compound & theory & remark & energy of formation per atom [eV per atom] \\
\hline
amorphous Si23Se77 & ML-r2SCAN+D3 & a learned potential made the glass & -0.25 \\